Output of a DFT surrogate for known or invented materials:

ZrSi(010)/KH(100) interface by ML-r2SCAN+rVV10 (remark: this method failed a lab check) -> work of separation per unit area 0.54 J m⁻²
P21212 Pd7Se4(110) on P63/mmc Ti2GaC(0001) by ML-r2SCAN+rVV10 (remark: this method failed a lab check) -> work of separation per unit area 4.39 J m⁻²
C2/m Ni3Sn4(100) on F-43m AlAs(110) by ML-r2SCAN+rVV10 (remark: this method failed a lab check) -> work of separation per unit area 1.76 J m⁻²
Ir3Si4(100)/LiTl(100) interface by ML-r2SCAN+rVV10 (remark: this method failed a lab check) -> work of separation per unit area 2.09 J m⁻²
LiF(100)/CaMg2As2(0001) interface by ML-r2SCAN+rVV10 (remark: this method failed a lab check) -> work of separation per unit area 0.45 J m⁻²
HgCdO2(11-1)/MnIr(110) interface by ML-r2SCAN+rVV10 (remark: this method failed a lab check) -> work of separation per unit area 2.41 J m⁻²
ZrAl3(101)/Sr4P2O(110) interface by ML-r2SCAN+rVV10 (remark: this method failed a lab check) -> work of separation per unit area 1.15 J m⁻²
Cu3Au(100)/BaSrTi2O6(110) [perovskite (100)] interface by ML-r2SCAN+rVV10 (remark: this method failed a lab check) -> work of separation per unit area 1.68 J m⁻²